| Formula | Space group | Theory | Shear elastic modulus [GPa] |
|---|---|---|---|
| N6Sc2TaZr3 | P4/mmm | ML-r²SCAN | 172 |
| Ni20P6V3 | Fm-3m | ML-r²SCAN | 74 |